1. a-Sr0.49Sc0.38Si0.13O1.08N0.16: ML-r2SCAN (remark: a learned potential made the glass) DC dielectric constant 14.9
2. Ti3VCu2 (space group P-3m1): ML-r2SCAN bulk modulus B_0 130 GPa
3. Mg2Al2O5 (space group P-3m1): ML-r2SCAN+rVV10 hole effective mass 3.7 m_e
4. Hf2Te(001) on top of Rb2PtC2(11-20): ML-r2SCAN+rVV10 (remark: this method failed a lab check) interfacial work of separation 0.76 J/m2
5. P63/mmc Hf(10-11) on R3m CsGeI3(11-20): ML-r2SCAN+rVV10 (remark: this method failed a lab check) interfacial work of separation 1.75 J/m2
6. Ru(0001) on top of Ge2ON2(100): ML-r2SCAN+rVV10 (remark: this method failed a lab check) interfacial work of separation 3.16 J/m2
7. BaSrOTe (space group P4/nmm, #129), (001) surface plane: ML-r2SCAN+rVV10 E_vac − E_VBM 4.08 eV
8. rubidium potassium gold phosphide (RbK4AuP2) (space group P6_3/mmc, #194), rubidium-site vacancy (V_Rb), in the growth that favours it most: ML-r2SCAN with HSE06 band edges (remark: further charges may be stable) formation energy with the Fermi level at midgap 0.52 eV
9. K3ZrI2Br11 (space group C2/m, #12): ML-r2SCAN+rVV10 CBM effective mass 1.77 m_e
10. TiVAlN (space group P63mc), neutral N vacancy, N-rich: ML-PBEsol defect formation energy 4.10 eV
11. intermetallic Na4Pt7Ga6 (space group Im-3m, #229): ML-r2SCAN estimated electronic band gap 0.00 eV
12. copper bismuth selenide (Cu3BiSe3) (space group Pnma, #62), bismuth on the selenium site (Bi_Se): ML-r2SCAN with HSE06 band edges (remark: further charges may be stable) (0/-1) charge transition level above the VBM 0.17 eV
13. YGe(001)/InS(010): ML-r2SCAN+rVV10 with HSE06 band edges (remark: this method failed a lab check) n-type Schottky barrier 0.69 eV
14. YO0.91N0.39 on an InAs substrate: ML-r2SCAN with hybrid band edges (remark: a learned potential made the glass; this method failed a lab check) conduction band discontinuity (barrier for electrons) 2.34 eV
15. Ti4SnC2Tl (space group I-42m, #121): ML-r2SCAN plasma energy ħω_p 3.43 eV
16. Lu2CTe (space group R-3m, #166), (01-15) surface plane: ML-r2SCAN surface energy 0.81 J/m2